Estimates for ideal, clean interfaces

## cubic Ir(110)/orthorhombic InSbS$_3$(001)
estimated r2SCAN+rVV10 results
remark: this method failed a lab check: work of separation
work of separation: 2.32 J/m^2

## Im-3m Cs(110) on Fm-3m Pt(111)
estimated r2SCAN+rVV10 results
work of separation: 1.58 J/m^2

## fcc Cu(100)/hexagonal MnTe(10-10)
estimated r2SCAN+rVV10 results
remark: this method failed a lab check: work of separation
work of separation: 1.21 J/m^2

## chalcopyrite CuAlTe$_2$(001)/zinc-blende ZnTe(100)
estimated r2SCAN+rVV10 results
work of separation: 2.09 J/m^2

## bcc Na(110)/tetragonal Hf$_2$Si(101)
estimated r2SCAN+rVV10 results
work of separation: 1.07 J/m^2

## orthorhombic PdGe(111)/bcc Nb(110)
estimated r2SCAN+rVV10 results
work of separation: 3.84 J/m^2

## C40 TaGe$_2$(0001)/hexagonal Cr$_2$AlC(0001)
estimated r2SCAN+rVV10 results
work of separation: 5.2 J/m^2

## rock-salt ErAs(100)/antifluorite Li$_2$O(111)
estimated r2SCAN+rVV10 results
remark: this method failed a lab check: work of separation
work of separation: 0.55 J/m^2

## rhombohedral NaScO$_2$(0001)/rhombohedral SrCN$_2$(11-20)
estimated r2SCAN+rVV10 results
work of separation: 0.85 J/m^2

## orthorhombic VB(010)/fcc Ni(111)
estimated r2SCAN+rVV10 results
work of separation: 6.13 J/m^2

## orthorhombic PtSi(100)/rhombohedral Ti$_5$Al$_2$C$_3$(0001)
estimated r2SCAN+rVV10 results
work of separation: 4.39 J/m^2

## R-3c InF3(0001) on R-3c GaF3(0001)
estimated r2SCAN+rVV10 results
work of separation: 1.72 J/m^2